Sr11Ga4Si3Pt3 in Cmcm by ML-r2SCAN meta-GGA → incompressibility 39.9 GPa
La2ZnSiN4 in P21/m by ML-r2SCAN meta-GGA → predicted electronic band gap 1.48 eV
Cu2Si in Pnma by ML-r2SCAN meta-GGA (remark: without LO-TO splitting) → ω$_{max}$(Γ) 353 cm^-1
Sb$_2$W$_2$O$_{11}$ in R$\bar{3}$m, rhombohedral by ML-r2SCAN meta-GGA → r2SCAN-calculated ε$_{inf}$ 3.79
NbS$_2$/1L MoSSe (Se side down) contact by ML-r2SCAN+rVV10 → energy per unit area to separate the interface into unrelaxed slabs 0.36 J m⁻²
H$_{20}$Se$_8$S$_{13}$O$_{13}$ in P$\bar{1}$, triclinic by ML-HSE06 hybrid DFT → predicted electronic band gap 2.37 eV
Mo$_4$S$_9$ in Pca2$_1$, orthorhombic, P incorporated on the S sublattice by ML-r2SCAN+rVV10 with HSE06 band edges (remark: further charges may be stable) → (1+/0) level relative to the valence band maximum 0.13 eV
GaMo3S6 in Imm2 by ML-r2SCAN meta-GGA → electronic contribution to the dielectric constant 10.9
ZnCu$_2$Pb$_3$F$_{12}$ in Pc, monoclinic by ML-r2SCAN meta-GGA → incompressibility 52 GPa
Dy$_2$PdCu in P4/n, tetragonal by ML-r2SCAN meta-GGA → formation enthalpy -0.60 eV/atom
Sc$_2$SiSb in Cmcm, orthorhombic, Sc diffusion via vacancies, path: the easiest by ML-r2SCAN on a learned potential's paths → migration energy ΔE$_m$ 1.63 eV
KMnP in P4/nmm, at 300 K by ML-r2SCAN meta-GGA → lattice contribution to thermal conductivity in the isotopically pure limit 6.6 W/(m K)
Nb$_4$Ir$_5$Zn in P4/mmm, tetragonal by ML-r2SCAN meta-GGA → predicted electronic band gap 0.00 eV
BaGa$_2$O$_4$ in Cc, monoclinic, 300 K by ML-r2SCAN meta-GGA → lattice contribution to thermal conductivity in the isotopically pure limit 1.95 W/(m K)
BeCo on 4H-SiC(000-1) by ML-r2SCAN with HSE06 band edges (remark: this method failed a lab check) → Schottky barrier to the conduction band 1.17 eV
interface of La$_{0.5}$Bi$_{0.5}$Al$_{0.75}$Sc$_{0.25}$O$_3$ with LaAlO$_3$, (001) orientation, at the in-plane lattice constant of LSAT by an ML model of a dielectric-dependent hybrid with spin–orbit coupling (remark: this method failed a lab check) → CBO (LaAlO$_3$ − La$_{0.5}$Bi$_{0.5}$Al$_{0.75}$Sc$_{0.25}$O$_3$) 1.05 eV
Ra2VBi3Au2O10 in P-1 by ML-r2SCAN meta-GGA → hole eff. mass 2.04 m_e
amorphous Fe$_{0.77}$Ta$_{0.08}$C$_{0.08}$B$_{0.07}$ by ML-r2SCAN meta-GGA (remark: a learned potential made the glass) → dens. 8.60 g/cm3
RbMnAlH$_6$ in Imma, orthorhombic by ML-r2SCAN meta-GGA → formation enthalpy -0.17 eV/atom
(112) NbPd$_{14}$Sb surface in P4/mmm, tetragonal by ML-r2SCAN meta-GGA → work function 4.88 eV
V$_3$Sn/BP(001) stack by ML-r2SCAN meta-GGA → interfacial energy γ 1.15 J m⁻²
Bi(0001) on LiNbO3(11−20) (lithium niobate structure) by ML-r2SCAN+rVV10 with HSE06 band edges → Schottky barrier to the conduction band 0.95 eV
BaCs2HfS4 in I222 by ML-r2SCAN meta-GGA → ε$_s$ 9.1
Y$_2$Si$_3$ in Cmcm, orthorhombic by ML-GGA-PBEsol → room-temperature resistivity 34.2 uOhm cm
CaHf2Zn3O8 in Pmm2 by ML-r2SCAN meta-GGA → isotopically pure average lattice thermal conductivity at 300 K (r2SCAN, BTE) 6.7 W/(m K)
amorphous SiO2/HfO2 with an oxide layer of 50% Be and 50% Tm by ML-r2SCAN meta-GGA (remark: a learned potential made the glass; this method failed a lab check; the HfO2 is largely crystalline) → threshold voltage shift -0.133 V
Ca$_6$ZrBe$_4$InN$_9$ in P4/nbm, tetragonal by ML-r2SCAN meta-GGA → predicted electronic band gap 1.68 eV
BL Bi$_2$Te$_3$ (SG #2) by ML-r2SCAN+rVV10 (remark: this method failed a lab check) → W$_{sep}$ 0.301 J m⁻²
Y$_3$AgS$_2$ in P4/mmm, tetragonal by ML-r2SCAN meta-GGA → plasma frequency 3.69 eV
Sc$_4$MgRh$_2$Pd in R$\bar{3}$m, rhombohedral by ML-r2SCAN meta-GGA → plasma frequency 3.99 eV
Sr$_3$Cl$_4$O$_{12}$F$_2$ in R$\bar{3}$m, rhombohedral by ML-HSE06 hybrid DFT → electronic contribution to the dielectric constant 2.56
Zr$_3$BiTe in P2$_1$/m, monoclinic by ML-r2SCAN meta-GGA → incompressibility 84 GPa